ML-r²SCAN gives tetragonal LaAg$_2$DyO$_2$Se$_2$ (space group P4mm) a high-frequency dielectric constant of 6.9.
ML-r²SCAN gives monoclinic CaNi$_3$In$_2$ (space group C2/m) a formation energy of -0.2 eV atom⁻¹.
ML-HSE06 on a learned potential's paths predicts that migration of the Mg vacancy in tetragonal Mg$_2$GeSiN$_4$ (space group I-4) (ion charge: 2, path: the easiest) has an activation energy for migration of 0.9 eV.
ML-r2SCAN+rVV10 with HSE06 band edges gives Np on Rh's site in K2Rh2NpSe6 (space group C2/m) (in the growth that favours it most) (remark: further charges may be stable) a defect formation energy E^f for a mid-gap Fermi level of 0.7 eV.
ML-r²SCAN predicts that the (011) facet of monoclinic SrCaPtH$_6$Te (space group P2/m) has a VBM depth below vacuum of 5.0 eV.
ML-r2SCAN+rVV10 gives triclinic C$_{36}$H$_{34}$N$_4$O$_4$ (space group P-1) an electron effective mass of 7 mₑ.
ML-r²SCAN predicts that the (100) facet of monoclinic Lu$_2$BiO$_3$Br$_3$ (space group P2$_1$/m) has a VBM depth below vacuum of 7.4 eV.
ML-r2SCAN+rVV10 predicts that amorphous Si85Ca6Al5B4 oxynitride with 26% N (remark: a learned potential made the glass) has a formation energy of -2.4 eV atom⁻¹.
ML-r2SCAN+rVV10 predicts that rhombohedral CuAlO$_2$(01-12) covered by orthorhombic RuSb$_2$(101) (remark: this method failed a lab check) has a work of separation per unit area of 0.8 J m⁻².
ML-r²SCAN gives amorphous Fe$_{0.55}$Co$_{0.22}$Ta$_{0.03}$B$_{0.2}$ (remark: a learned potential made the glass; the modulus is about 15% above a fully relaxed glass's) an E of 179 GPa.
ML-r2SCAN+rVV10 with HSE06 band edges gives tetragonal LaCuOS(102) covered by cubic Ca(110), lattice match 3 (remark: this method failed a lab check) an electron injection barrier of 0.7 eV.
ML-r2SCAN+U and PBEsol+U predicts that monoclinic Ca$_5$Mn$_4$FeO$_{10}$ (space group C2/m) has a static dielectric constant of 19.
ML-HSE06 with spin-orbit coupling where it matters, averaged at 300 K, over all directions predicts that orthorhombic W$_3$TeSe$_5$ (space group Pbcm) has an avg. m$_h$* at the HSE06 level of 0.8 mₑ.
ML-r²SCAN predicts that the (001) facet of tetragonal Cs$_3$Se$_{22}$ (space group I4/m) has a work function φ of 4.7 eV.
an ML model of a dielectric-dependent hybrid with spin–orbit coupling gives the PbTiO$_3$/AgTaO$_3$ heterojunction on a (001) NdGaO$_3$ substrate (remark: this method failed a lab check) a conduction band offset of the second layer with respect to the first layer of 0.3 eV.
ML-r2SCAN with HSE06 band edges gives a Ta vacancy in orthorhombic LiTaS$_3$ (space group Cmcm) (under the most favorable growth conditions for the defect) (remark: further charges may be stable) a defect formation energy E^f for a mid-gap Fermi level of 2.6 eV.